Estimates, from a fitted model

ML-estimated ΔH_f [eV/at.]:
Rb2ReBr6, -1.23
CaRbBr3, -2.29
La6Mn23, -0.07
Lu5Sn3, -0.75
Lu2Rh7, -0.49
ordered Sm3AgTe4.5Se0.5, -1.42
NaH4IN3F3, -0.87
CoSnO3, -1.69
RbGaH4 (I4_1/a, no. 88), -0.23
PbAs (Fd-3m, no. 227), -0.09
Cd(HS)2, -0.39
AgCuSe2, -0.15
KSeH, -0.81
LuPt, -1.18
Fe3Si2, -0.33
CaTe6O13, -1.37
Co2MoSe, -0.20
Ti0.25Mo0.75Mn2, -0.09
zinc hydride (ZnH2), 0.04
TlP3O5, -1.95
CuH6MoO7, -1.23
BeGa2O4, -2.52
CaYSiClO4, -3.44
CrSi3, -0.21